Machine-learning estimates, not calculations

ML-estimated r2SCAN+rVV10 run on hexagonal Cd (0001) deposited on cubic Laves phase YRh₂ (110) finished: work of separation per unit area = 2.5 J/m²
ML-estimated r2SCAN+rVV10 run on cubic HfW₂ (111) deposited on WC-type ZrTe (101̄0) finished: work of separation per unit area = 2.4 J/m²
ML-estimated r2SCAN+rVV10 run on hexagonal BN (0001) deposited on tetragonal LaOF (001) finished: work of separation per unit area = 0.3 J/m²
ML-estimated r2SCAN+rVV10 run on Pnma MoGe2(100) on R-3m RbTmO2(10-11) (remark: this method failed a lab check: work of separation) finished: work of separation per unit area = 0.7 J/m²
ML-estimated r2SCAN+rVV10 run on Fm-3m Cu(100) on I4/mcm Ta5Si3(211) finished: work of separation per unit area = 3.6 J/m²
ML-estimated r2SCAN+rVV10 run on Pt (111) coating on ScB₂ (101̄1) (remark: this method has passed no lab check, and failed one on pairs that react) finished: interface separation energy = 4.2 J/m²
ML-estimated r2SCAN+rVV10 run on cubic Mo₃Ge (111) deposited on tetragonal TaP (101) finished: work of separation per unit area = 4 J/m²
ML-estimated r2SCAN+rVV10 run on I4/mcm Nb5Si3(100) on Fd-3m Bi2Ru2O7(100) finished: work of separation per unit area = 3.5 J/m²